{"compound": "cobalt titanium tungsten oxide Co3Ti3W2O16", "space_group": "#8", "method": "ML-r2SCAN+U", "mh* [m₀]": 7.3}
{"compound": "BeCl6KLiMg", "space_group": "#166", "method": "ML-r2SCAN", "mh* [m₀]": 3.7}